Crystal; Space group; Method; Ratio of bulk to shear moduli (K/G)
Mg2Pd2Ga; Immm; ML-DFT-r2SCAN; 2.82
Ca2Pt3InSi4; P-4m2, tetragonal; ML-DFT-r2SCAN; 3.01
Ba5As2O2; Ima2, orthorhombic; ML-r2SCAN+rVV10; 2.66
ScMgZrAg; P4mm, tetragonal; ML-DFT-r2SCAN; 2.07
TmSc4CoAs2; R3, rhombohedral; ML-DFT-r2SCAN; 1.78
LaCo12P6; R-3m; ML-DFT-r2SCAN; 1.87
Ca5Ac6As5P9; P1, triclinic; ML-DFT-r2SCAN; 1.66
In2SbP; I-42d, tetragonal; ML-r2SCAN+rVV10; 2.05
Ca5Pd2Y; I4/mcm, tetragonal; ML-DFT-r2SCAN; 2.11
Rh6GaAs2; P-62m, hexagonal; ML-DFT-r2SCAN; 3.69
SnYAuSe3; Cmcm, orthorhombic; ML-r2SCAN+rVV10; 2.30
SrCa2ZnS4; Cmcm; ML-DFT-r2SCAN; 1.88